Q: What does ML-r2SCAN give for largely disordered SrZr on amorphous ZrO2 with 7 O/nm² between them (remark: a learned potential made the glass; this method failed a lab check)?
A: The effective work function is 3.47 eV.

Task: estimate the ML-r2SCAN result for CsRbAgIn3Se6 [C2/c].
Answer: formation energy -0.92 eV per atom

Task: estimate the ML-r2SCAN+rVV10 result for R$\bar{3}$ bismuth triiodide (0001) covered by P$\bar{3}$m1 lanthanum oxyselenide (0001) (remark: this method failed a lab check).
Answer: work of separation 0.25 J/m²

Q: What does ML-r2SCAN+rVV10 give for a-Zr–S (23 at.% Zr and 77 at.% S) (remark: a learned potential made the glass)?
A: The density is 3.31 g/cm³.

Task: estimate the ML-r2SCAN+rVV10 result for bilayer Nb$_2$Se$_3$ (remark: this method failed a lab check).
Answer: work of separation 0.373 J/m²

Task: estimate the ML-r2SCAN result for a (112)-oriented tetragonal Ag$_2$SiP$_2$ surface [I$\bar{4}$2d].
Answer: ionization energy 5.28 eV

Q: What does an ML model of a dielectric-dependent hybrid + spin-orbit coupling give for the Y$_{0.5}$La$_{0.5}$GaO$_3$/calcium stannate heterojunction grown on SrTiO$_3$(001) (remark: this method failed a lab check)?
A: The electron barrier from the first layer into the second is -1.45 eV.

Task: estimate the ML-HSE06 result for monoclinic Cd$_3$Be$_5$Cl$_{16}$ [C2].
Answer: predicted band gap 5.51 eV